Formula; Symmetry; Method; low-frequency dielectric constant
KAcGeO4; Pnma; ML-r2SCAN; 11.0
KZrSe2S2F17; R3; ML-r2SCAN and r2SCAN+rVV10; 6.33
KNa7P4Se12; P1; ML-r2SCAN+rVV10 and PBEsol+U; 8.6
LiGaS2; I-42d; ML-r2SCAN; 7.5
AcTa2I3O5; P63/mcm; ML-r2SCAN and r2SCAN+rVV10; 14.7
LaZrTaO6; Cm; ML-r2SCAN; 26.5
Fe2CrSe4; P-1; ML-r2SCANh; 16.9
La2TbTiO6; P-1; ML-r2SCAN+U and HSE06; 25.2
Gd2BHO4; P-1; ML-r2SCAN+rVV10; 14.6
Li2U4W4O25; C2/c; ML-r2SCAN and HSE06; 13.1
BaCa2Si2O7; Cmcm; ML-r2SCAN; 10.6
Ni15CoSi8O32; P213; ML-r2SCAN+U and HSE06; 8.0